crystal  space group  system  functional  result
ordered Ti3Sn1.2Ge1.8Pt2  Pca2_1  -  ML-DFT-r2SCAN  ε_2 at 633 nm 24.7
CsRbTiTe2S  Pna2_1  -  ML-r²SCAN + SOC  band gap E_g including spin-orbit coupling (r2SCAN) 1.04 eV
LaRu2Sn2 intermetallic  I4/mmm  -  ML-DFT-r2SCAN  ε″ (interband, 1.25 eV) 17.3
Ba2ZnNiO5 (barium zinc nickel oxide)  Pmc2_1  -  ML-r²SCAN+U  separation of the two highest valence bands in the VBM spin channel 0.005 eV
K8As2Po  Immm  -  ML-r²SCAN+rVV10  average sound velocity 1.97 km/s
CsGaSe2 (cesium gallium selenide)  C2/c  Zn substitutional on Ga (Zn_Ga)  ML-r²SCAN, against HSE06's band edges  distance of the deepest charge transition level from the closer band edge 0.99 eV
Co2NbMoTe6 (cobalt niobium molybdenum telluride)  R3m  -  ML-r²SCAN+rVV10  spin polarization ratio at the Fermi energy (absolute value) 2.2 %
Y5Nb2As7 (yttrium niobium arsenide)  Ama2  -  ML-r²SCAN+rVV10  ratio of bulk to shear moduli (K/G) 1.61
monoclinic Hf2Te(100)/tetragonal TaO2(110) junction  -  -  ML-r²SCAN+rVV10  contact potential difference 0.03 eV
WMo3Se4S4  P3m1  -  ML-DFT-r2SCAN  largest electromechanical coupling k_t² 0.06 %
Cs3Nb2PH6O12  P21  -  ML-r²SCAN shifted to the HSE06 gap  n (E ∥ c, λ = 589 nm) 1.70
Eu3Sb5O12  I-43m  -  ML-DFT-r2SCAN  predicted derivative of the band gap with respect to ln V -0.90 eV
Ca6Au5Sn  Immm  -  ML-DFT-r2SCAN  ε″ (interband, 2 eV) 5.38
BiTaO4 (bismuth tantalum oxide)  P-42_1m  -  ML-r²SCAN, of the electrons alone, at long wavelengths  refractive index (RI) 2.38
NpYGe  I4/mmm  -  ML-DFT-r2SCAN  width of the energy range where the principal components of Re ε differ in sign 0.000 eV
Y5Co2Ga2 intermetallic  Cmme  -  ML-DFT-r2SCAN  volume magnetization μ_0M 0.018 T